Rb3K3MgF8 (rubidium potassium magnesium fluoride) [R-3m, no. 166] / ML-r2SCAN+rVV10 / effective mass of electrons: 0.6 m_0
La6Au5Ge (lanthanum gold germanide) [Immm, no. 71] / ML-DFT-r2SCAN / estimated energy band gap: 0.0 eV
CoTa2Te4 [P2221] / ML-r2SCAN+rVV10 / estimated energy band gap: 0.0 eV
Ba2OS [Cmc21, no. 36] / ML-DFT-r2SCAN / bulk modulus K: 40 GPa
NbRh on BeTe(110) / ML-DFT-r2SCAN / interfacial energy: 0.8 J/m²
HfNb6In2IrO22 [P-1] / ML-DFT-r2SCAN / clamped-ion dielectric permittivity ε(∞): 5.9
BaPdSc2O6 [P-31m] / ML-DFT-HSE06 / estimated energy band gap: 3.8 eV
amorphous Sb59La29Al12 oxide / ML-DFT-r2SCAN (remark: a learned potential made the glass) / estimated bandgap with tail states: 3.0 eV
ordered Zr0.5Ti2.5Sn [P-4m2, no. 115] / ML-DFT-r2SCAN / ΔEf: -0.3 eV atom⁻¹
PaSr2P3 [C2/m], rhodium incorporated on the protactinium sublattice, in the growth limit that most favours this defect / ML-r2SCAN with HSE06 band edges (remark: further charges may be stable) / midgap formation energy: 2.9 eV
ordered MgSe0.75S0.25 [Pmn21, no. 31], P_S / ML-DFT-HSE06 (remark: further charges may be stable) / E(1-/0) - E_VBM: 1.6 eV
La2Si4Ir7Pd2Ru [Pm, no. 6], (100) surface / ML-DFT-r2SCAN / surface energy per unit area: 1.9 J/m²
rhombohedral CsICl2(01-12) with a tetragonal InGaSb2(100) [zincblende (110)] overlayer / ML-r2SCAN+rVV10 with HSE06 band edges / valence band offset ΔEv (positive if lower in the substrate): 2.0 eV
Li4CoFeS4 (lithium cobalt iron sulfide) [I-4, no. 82], Ho_Li / ML-r2SCAN+rVV10 with HSE06 band edges (remark: further charges may be stable; 4f levels left out) / E(0/1+) - E_VBM: 1.9 eV
junction between NaxAg1−xSbO3 (x = 0.5) and KTaxSb1−xO3 (x = 0.5), strained to LaAl0.25Sc0.75O3 (001) / an ML model of a dielectric-dependent hybrid + SOC (remark: this method failed a lab check) / conduction band offset ΔEc (positive if lower in the first layer): 2.5 eV
TlSr2SbO6 [R3, no. 146] / ML-HSE06, on the structure from r2SCAN+U / optical dielectric constant ε∞ calculated with HSE06: 4.1
ordered Hg0.5Cd0.5Te [P-4m2, no. 115], migration of the tellurium vacancy, ion charge: -2, path: the easiest / ML-r2SCAN+rVV10 on a learned potential's paths / diffusion barrier: 0.9 eV
I impurity in Mo at T = 750 K / ML-DFT-r2SCAN / Gibbs free energy of grain boundary segregation: -1.7 eV
PdSi on c-BN(110) / ML-r2SCAN with HSE06 band edges (remark: this method failed a lab check) / electron injection barrier: 2.6 eV
Ba2SiSe5 [Cm, no. 8] / ML-r2SCAN+rVV10 and HSE06 / total (electronic + ionic) dielectric constant: 12
CuPd(110) in contact with Li2O(110) / ML-r2SCAN+rVV10 with HSE06 band edges / electron injection barrier: 4.0 eV
Fe(110) in contact with BaWO4(101) / ML-r2SCAN+rVV10 (remark: this method failed a lab check) / work of separation (WoS): 0.7 J/m²
Na3Mn2USe6 (sodium manganese uranium selenide) [C2/m, no. 12], carriers: holes / ML-HSE06 with spin-orbit coupling where it matters, averaged at 300 K, over all directions / HSE06 mean hole effective mass mh*: 1.8 m_0
GdIrSi (gadolinium iridium silicide) [Pnma, no. 62], V_Ir^0, Ir-rich / ML-DFT-r2SCAN / formation energy E_f: 2.8 eV